crystal	symmetry	functional	result
HfTa5V6	#71	ML-r²SCAN	average sound speed v_avg 2.48 km/s
SiNb2Sb	#40	ML-r²SCAN	width of the hyperbolic frequency range 0.000 eV
Nb12Ca3Si	#47	ML-r²SCAN	imaginary dielectric function ε2 (interband only) at 5 eV 9.0
Ca6AgSn	#139	ML-r²SCAN	solar-weighted absorptance of an optically thick sample 34.9 %